Calculated results with some random noise added

3C-SiC (F-43m), O on C's site next to interstitial H
functional: approximate hybrid DFT (HSE06)
binding energy E_b for O_C[+2] + Hᵢ[-1] -> (O_C–Hᵢ)[+1] (positive means attraction): 2.5 eV